Surrogate-model predictions

When a nearest-neighbor pair of an extra, interstitial F atom and a Be_i interstitial in alpha-quartz SiO2 [P3221] is calculated with ML-predicted HSE06, the complex binding energy, Be_i(+2) + F_i(-1) → Be_i–F_i(+1) is 3.1 eV. When Ba at a Ga site next to P substituting for Ga in monoclinic Ga2O3 is calculated with estimated HSE06, the energy released by the reaction Ba_Ga(-1) + P_Ga(0) → Ba_Ga–P_Ga(-1) is 0.71 eV. We ran surrogate HSE06 on a Cl atom occupying a C site next to substitutional In on the C sublattice in 4H-SiC [P63mc] (remark: shallow levels aren't counted) and found that its E_C − ε(+2/+1) is 0.95 eV. We ran estimated HSE06 on a nearest-neighbor pair of a nickel atom occupying a hafnium site and arsenic substituting for hafnium in monoclinic HfO2 [P21/c] (remark: shallow levels aren't counted) and found that its -1/-3 ionization level above the VBM is 3.64 eV. We ran ML-HSE06 on the nearest-neighbour pair of Ni occupying one Zn site and the As_Zn substitutional defect in zinc-blende ZnSe and found that its binding energy associated with As_Zn(+1) + Ni_Zn(0) → As_Zn–Ni_Zn(+1) is 0.16 eV. When the O_Zr-Sr_Zr complex in baddeleyite (ZrO2) is calculated with estimated HSE06, the binding energy (positive if they attract) (O_Zr(+1) + Sr_Zr(-2) → O_Zr–Sr_Zr(-1)) is 1.49 eV. We ran surrogate HSE06 on the S_O-Se_O pair in zincite (ZnO) and found that its binding energy associated with S_O(0) + Se_O(+2) → S_O–Se_O(+2) is 0.64 eV. When a pair made of a substitutional Mg dopant and a substitutional vanadium dopant in cubic carbon [Fd-3m] is calculated with estimated HSE, the binding energy (positive if they attract) (between neutral defects) is 4.68 eV. When Ge_i(+1) in BN (hexagonal) is calculated with estimated HSE06, the long-range migration barrier is 0.31 eV. We ran ML-r2SCAN on Sb substituting Si and migrating via a Si vacancy with charge 0 in silicon and found that its migration energy is 1.3 eV. We ran ML-estimated r2SCAN on vacancy-assisted C on Te sites (with V_Te) in the +2 charge state in ZnTe (zinc-blende) and found that its migration enthalpy is 1.58 eV. We ran ML-r2SCAN on migration of interstitial sulfur in InGaZnO4 [P2/m] (ordered crystalline, charge -2) and found that its energy barrier for diffusion (excluding formation) is 1.14 eV. When Cr atom at an interstitial site, q = +2 in SiGe [F-43m] (ordered zinc-blende) is calculated with ML-estimated r2SCAN, the migration enthalpy is 0.79 eV. When mobile interstitial F in charge state +1 in Al2O3 (θ-phase) is calculated with estimated r2SCAN, the diffusion barrier is 1.31 eV. When the interstitial Ru atom in the +1 charge state in TiO2 (anatase) is calculated with ML-HSE06, the migration barrier is 1.41 eV. When substitutional B on the Ga sublattice paired with Sb at a Ga site in wurtzite GaN [P63mc] is calculated with estimated HSE06, the binding energy with pair and constituents neutral is 0.23 eV.